Compound & Symmetry & Method & Birefringence Δn at 589 nm \\
\hline
orthorhombic C₇H₈ClBrOZn & No. 19 & ML-r²SCAN+rVV10 shifted to the HSE06 gap & 0.115 \\
orthorhombic SeS (selenium monosulfide) & No. 19 & ML-r²SCAN+rVV10 shifted to the HSE06 gap & 0.50 \\
monoclinic Ag₅VKS₄F₇ & No. 9 & ML-r²SCAN shifted to the HSE06 gap & 0.71 \\
rhombohedral SrHfB₂O₆ & No. 148 & ML-r²SCAN shifted to the HSE06 gap & 0.077 \\
trigonal Sn₂Bi₂Te₅ & No. 164 & ML-r²SCAN shifted to the HSE06 gap & 0.59 \\
rhombohedral Co₇RhB₆O₁₈ & No. 148 & ML-r²SCAN shifted to the HSE06 gap & 0.029 \\
trigonal HfNaKBr₆ & No. 163 & ML-r²SCAN+rVV10 shifted to the HSE06 gap & 0.0053 \\
CdPbF6 & C2/m & ML-r²SCAN+U shifted to the HSE06 gap & 0.029 \\
tetragonal AgTiCe₂Na₂K₃I₁₈ & No. 102 & ML-r²SCAN+rVV10 shifted to the HSE06 gap & 0.148 \\
tetragonal AgAuF₄ (silver tetrafluoroaurate) & No. 140 & ML-r²SCAN shifted to the HSE06 gap & 0.32 \\
trigonal PdAlSbO₆ & No. 163 & ML-r²SCAN+U shifted to the HSE06 gap & 0.125 \\
monoclinic MgCa₂SrF₈ & No. 12 & ML-r²SCAN shifted to the HSE06 gap & 0.0148 \\